Be₂GaPN₄ (I4̄), (100) surface; ML-r²SCAN; specific surface energy 3.02 J m⁻²
SrPtTa₃ (I4mm); ML-PBEsol + spin-orbit coupling; room-temperature resistivity 40.6 μΩ cm
a-Ga₁₃Sb₁₆Se₄₃Te₂₈; an ML model of a learned potential; mass per unit volume 5.23 g/cc
Mg₃N₂ (P3̄m1), H at an interstitial site (Hᵢ); an ML model of the study of a defect (r2SCAN, against HSE06's band edges) (remark: further charges may be stable); defect formation energy E_f (EF at midgap, most favorable chemical potentials) 0.53 eV
HoBO2Se (Cmc21), at 300 K; ML-r²SCAN; κ_lat without phonon-isotope scattering 3.6 W/m·K
Na₂CdS₄ (Fd3̄m), (100) surface; ML-r²SCAN; valence band maximum below the vacuum level 5.08 eV
Al₀.₁₂₅Ga₀.₈₇₅As₀.₅₆₂₅Sb₀.₄₃₇₅/In₀.₆₈₇₅Al₀.₃₁₂₅As₀.₈₇₅Sb₀.₁₂₅ grown on AlSb(001); ML-HSE06 + spin-orbit coupling (remark: this method failed a lab check); conduction band lineup (second layer measured from the first layer) -0.09 eV
RaNi₂ (P6/mmm), (112̄2) surface; ML-r2SCAN+rVV10; workfunction 2.65 eV
MnFe₇Co₄Si₄ (I4̄m2), (001) surface; ML-r²SCAN; specific surface energy 2.39 J m⁻²
a-SiO₂ with a CaSc metal gate; ML-r²SCAN (remark: a learned potential made the glass; this method failed a lab check); Φm,eff 2.97 eV
Ba₂SiO₄ (Pnma); ML-r²SCAN; r2SCAN-calculated ε_inf 3.34
Ba₂Hg₂Te₂Se (C2/m); ML-r2SCAN+rVV10; estimated band gap Eg 1.07 eV